ML estimates for known or invented materials.

Compound, Symmetry, Case, Method, Surface formation energy [J m-2]
tetragonal lithium nickel boride (Li2NiB2), P4/mbm, (110) surface plane, ML-DFT-r2SCAN, 0.9
YSc3MoPt2W, Amm2, (001) surface, ML-DFT-r2SCAN, 1.3
Ta3Fe5B2, P4/mbm, (301) surface, ML-DFT-PBEsol, 3.7
monoclinic Nb2BN, P2_1/m, (113) surface plane, ML-DFT-r2SCAN, 2.2